an ML model of a dielectric-dependent hybrid + spin-orbit coupling predicts that the β-(Al$_{0.75}$In$_{0.25}$)$_2$O$_3$/β-Al$_{0.75}$In$_{0.25}$GaO$_3$ heterojunction on a (010) β-Al$_{0.25}$Ga$_{1.75}$O$_3$ substrate (remark: this method failed a lab check) has a hole barrier from the first layer into the second of -0.25 eV.

an ML model of a dielectric-dependent hybrid + spin-orbit coupling predicts that the LaScO$_3$/NaTaO$_3$ heterojunction on a (001) LaScO$_3$ substrate (remark: this method failed a lab check) has a hole barrier from the first layer into the second of -0.07 eV.

an ML model of a dielectric-dependent hybrid + spin-orbit coupling gives the PbHf$_{0.25}$Ti$_{0.75}$O$_3$/Ba$_{0.5}$Sr$_{0.5}$HfO$_3$ heterojunction on a (001) NdScO$_3$ substrate (remark: this method failed a lab check) a hole barrier from the first layer into the second of 1.39 eV.

an ML model of a dielectric-dependent hybrid + spin-orbit coupling gives the SrHfO$_3$/SrSnO$_3$ heterojunction on a (001) Ba$_{0.5}$Sr$_{0.5}$HfO$_3$ substrate (remark: this method failed a lab check) a hole barrier from the first layer into the second of 0.07 eV.

an ML model of a dielectric-dependent hybrid + spin-orbit coupling gives the Sr$_{0.5}$Pb$_{0.5}$ZrO$_3$/KNbO$_3$ heterojunction on a (001) KNbO$_3$ substrate (remark: this method failed a lab check) a hole barrier from the first layer into the second of 0.89 eV.

an ML model of a dielectric-dependent hybrid + spin-orbit coupling gives the KNbO$_3$/SrZrO$_3$ heterojunction on a (001) SrTiO$_3$ substrate (remark: this method failed a lab check) a hole barrier from the first layer into the second of 0.34 eV.

an ML model of a dielectric-dependent hybrid + spin-orbit coupling gives the PbHfO$_3$/LaIn$_{0.25}$Y$_{0.75}$O$_3$ heterojunction on a (001) LaScO$_3$ substrate (remark: this method failed a lab check) a hole barrier from the first layer into the second of 0.80 eV.

an ML model of a dielectric-dependent hybrid + spin-orbit coupling predicts that the SrSnO$_3$/KTa$_{0.25}$Sb$_{0.75}$O$_3$ heterojunction on a (001) KTaO$_3$ substrate (remark: this method failed a lab check) has a hole barrier from the first layer into the second of -0.14 eV.

an ML model of a dielectric-dependent hybrid + spin-orbit coupling gives the β-(Al$_{0.75}$Ga$_{0.25}$)$_2$O$_3$/β-AlIn$_{0.5}$Ga$_{0.5}$O$_3$ heterojunction on a (010) β-Ga$_2$O$_3$ substrate (remark: this method failed a lab check) a hole barrier from the first layer into the second of -0.07 eV.

an ML model of a dielectric-dependent hybrid + spin-orbit coupling predicts that Ba0.5Pb0.5HfO3/Ba0.5Pb0.5TiO3 on BaSnO3(001) (remark: this method failed a lab check) has a hole barrier from the first layer into the second of -0.21 eV.

an ML model of a dielectric-dependent hybrid + spin-orbit coupling predicts that β-Al1.5In0.25Ga0.25O3/β-Al0.75In0.5Ga0.75O3 on β-Al0.75In0.25GaO3(−201) (remark: this method failed a lab check) has a hole barrier from the first layer into the second of -0.50 eV.

an ML model of a dielectric-dependent hybrid + spin-orbit coupling gives the PbZr$_{0.25}$Hf$_{0.75}$O$_3$/NaTa$_{0.5}$Nb$_{0.5}$O$_3$ heterojunction on a (001) Ba$_{0.5}$Ca$_{0.5}$Hf$_{0.75}$Ge$_{0.25}$O$_3$ substrate (remark: this method failed a lab check) a hole barrier from the first layer into the second of 0.73 eV.

an ML model of a dielectric-dependent hybrid + spin-orbit coupling predicts that β-Al0.5Ga1.5O3/β-LuGaO3 on β-Al0.5Ga1.5O3(001) (remark: this method failed a lab check) has a hole barrier from the first layer into the second of -0.24 eV.

an ML model of a dielectric-dependent hybrid + spin-orbit coupling predicts that the CaZrO$_3$/BiInO$_3$ heterojunction on a (001) SrSnO$_3$ substrate (remark: this method failed a lab check) has a hole barrier from the first layer into the second of -1.27 eV.

an ML model of a dielectric-dependent hybrid + spin-orbit coupling gives LaLuO3/BaSnO3 on La0.5Y0.5LuO3(001) (remark: this method failed a lab check) a hole barrier from the first layer into the second of 0.79 eV.

an ML model of a dielectric-dependent hybrid + spin-orbit coupling gives β-Al0.25In0.5Ga1.25O3/β-AlIn0.5Ga0.5O3 on β-Ga2O3(−201) (remark: this method failed a lab check) a hole barrier from the first layer into the second of 0.15 eV.

an ML model of a dielectric-dependent hybrid + spin-orbit coupling gives the La$_{0.5}$Bi$_{0.5}$Ga$_{0.75}$Sc$_{0.25}$O$_3$/CaHfO$_3$ heterojunction on a (001) NdScO$_3$ substrate (remark: this method failed a lab check) a hole barrier from the first layer into the second of 0.99 eV.

an ML model of a dielectric-dependent hybrid + spin-orbit coupling gives the NaNbO$_3$/BaSn$_{0.25}$Ti$_{0.75}$O$_3$ heterojunction on a (001) AgNbO$_3$ substrate (remark: this method failed a lab check) a hole barrier from the first layer into the second of -0.05 eV.

an ML model of a dielectric-dependent hybrid + spin-orbit coupling gives the LaAl$_{0.25}$Sc$_{0.75}$O$_3$/PbSnO$_3$ heterojunction on a (001) GdScO$_3$ substrate (remark: this method failed a lab check) a hole barrier from the first layer into the second of -0.50 eV.

an ML model of a dielectric-dependent hybrid + spin-orbit coupling gives PbTiO3/Ba0.5Sr0.5Zr0.75Sn0.25O3 on KTaO3(001) (remark: this method failed a lab check) a hole barrier from the first layer into the second of 1.58 eV.

an ML model of a dielectric-dependent hybrid + spin-orbit coupling gives the PbHf$_{0.25}$Sn$_{0.75}$O$_3$/CaHfO$_3$ heterojunction on a (001) LaYO$_3$ substrate (remark: this method failed a lab check) a hole barrier from the first layer into the second of 0.75 eV.

an ML model of a dielectric-dependent hybrid + spin-orbit coupling gives the La$_{0.5}$Bi$_{0.5}$InO$_3$/Sr$_{0.5}$Pb$_{0.5}$Sn$_{0.5}$Ti$_{0.5}$O$_3$ heterojunction on a (001) NdScO$_3$ substrate (remark: this method failed a lab check) a hole barrier from the first layer into the second of 0.06 eV.

an ML model of a dielectric-dependent hybrid + spin-orbit coupling predicts that AgTaO3/KTaO3 on PbZr0.5Hf0.5O3(001) (remark: this method failed a lab check) has a hole barrier from the first layer into the second of 0.45 eV.

an ML model of a dielectric-dependent hybrid + spin-orbit coupling gives the Sr$_{0.5}$Pb$_{0.5}$TiO$_3$/K$_{0.5}$Na$_{0.5}$TaO$_3$ heterojunction on a (001) AgNbO$_3$ substrate (remark: this method failed a lab check) a hole barrier from the first layer into the second of 1.26 eV.

an ML model of a dielectric-dependent hybrid + spin-orbit coupling predicts that the β-(Al$_{0.75}$In$_{0.25}$)$_2$O$_3$/β-Al$_{0.5}$In$_{0.25}$Ga$_{1.25}$O$_3$ heterojunction on a ($\bar{2}$01) β-AlGaO$_3$ substrate (remark: this method failed a lab check) has a hole barrier from the first layer into the second of -0.18 eV.

an ML model of a dielectric-dependent hybrid + spin-orbit coupling predicts that the SrTiO$_3$/CaHfO$_3$ heterojunction on a (001) SrTiO$_3$ substrate (remark: this method failed a lab check) has a hole barrier from the first layer into the second of 0.67 eV.

an ML model of a dielectric-dependent hybrid + spin-orbit coupling predicts that the KNbO$_3$/Ba$_{0.5}$Sr$_{0.5}$HfO$_3$ heterojunction on a (001) Ba$_{0.5}$Pb$_{0.5}$Sn$_{0.5}$Ti$_{0.5}$O$_3$ substrate (remark: this method failed a lab check) has a hole barrier from the first layer into the second of 0.51 eV.

an ML model of a dielectric-dependent hybrid + spin-orbit coupling predicts that the β-(Al$_{0.75}$In$_{0.25}$)$_2$O$_3$/β-Al$_{0.75}$In$_{0.25}$GaO$_3$ heterojunction on a ($\bar{2}$01) β-Al$_{0.75}$In$_{0.25}$GaO$_3$ substrate (remark: this method failed a lab check) has a hole barrier from the first layer into the second of -0.10 eV.

an ML model of a dielectric-dependent hybrid + spin-orbit coupling predicts that the β-AlIn$_{0.5}$Ga$_{0.5}$O$_3$/β-Al$_{0.5}$In$_{0.5}$GaO$_3$ heterojunction on a ($\bar{2}$01) β-Al$_{1.25}$Ga$_{0.75}$O$_3$ substrate (remark: this method failed a lab check) has a hole barrier from the first layer into the second of -0.19 eV.

an ML model of a dielectric-dependent hybrid + spin-orbit coupling gives the La$_{0.5}$Y$_{0.5}$Al$_{0.5}$Sc$_{0.5}$O$_3$/AgSbO$_3$ heterojunction on a (001) AgTa$_{0.25}$Nb$_{0.75}$O$_3$ substrate (remark: this method failed a lab check) a hole barrier from the first layer into the second of -0.73 eV.

an ML model of a dielectric-dependent hybrid + spin-orbit coupling gives the LaSc$_{0.5}$Y$_{0.5}$O$_3$/SrTi$_{0.75}$Ge$_{0.25}$O$_3$ heterojunction on a (001) K$_{0.5}$Ag$_{0.5}$NbO$_3$ substrate (remark: this method failed a lab check) a hole barrier from the first layer into the second of -0.23 eV.

an ML model of a dielectric-dependent hybrid + spin-orbit coupling predicts that the La$_{0.5}$Y$_{0.5}$ScO$_3$/Ba$_{0.5}$Sr$_{0.5}$TiO$_3$ heterojunction on a (001) Ba$_{0.5}$Ca$_{0.5}$TiO$_3$ substrate (remark: this method failed a lab check) has a hole barrier from the first layer into the second of -0.28 eV.